# Estimates from a network trained on simulations (not calculations)

With ML-r²SCAN, we obtain for the Ga2AsSb(110)–Nb6C5 interface an interfacial energy of 1.17 J/m².

With ML-r²SCAN, we obtain for the InGaAs2(001)–Rh2Ge interface an interfacial energy of 0.77 J/m².

Calculations on RhIn on ZnTe(110) with ML-r²SCAN yield an interfacial energy of 0.86 J/m².

Calculations on α-FeSi2 on In2AsP(110) with ML-r²SCAN yield an interfacial energy of 1.75 J/m².